Estimates, from a fitted model

Each compound, then its ML-estimated band-gap energy [eV]
LuIn2P3O12: 4.86
calcium europium copper oxide CaEu2CuO5: 2.11
Cs2AgBi0.26Sb0.74Br6: 2.14
Ga2SnGe0.96Si0.04S6: 2.17
LiBi3Br2O4: 2.96
Ag7P0.27As2.73S11: 1.88
SNi(CaN)4: 1.06
Ni3TeAsO3: 1.19
aluminum vanadium sulfide Al4V21S25: 0.25
beryllium nickel iodide BeNi2I4: 2.12
barium lanthanum cobalt selenide BaLa2CoSe5: 1.11
Dy4Te4TiO4: 0.15
Cs3GdS3 (R3m): 3.40
Ba10Sr5Zn3S3O15: 3.51
Fe(BrO3)3: 2.47
Sr1.98Ba0.02NiWO6: 3.20
K0.08Na0.92SnAs: 0.70
rubidium rhodium iridium oxide Rb2Rh0.94Ir0.06O3: 0.86
aluminum gallium nitride Al0.84Ga0.16N: 5.43
PrY6BiS2O10: 2.72
Ba2Te3O8: 3.80
dysprosium aluminum oxide DyAlO4: 5.53
MgTe0.9Se0.1 (Fm-3m): 3.29
In5Se5I: 1.24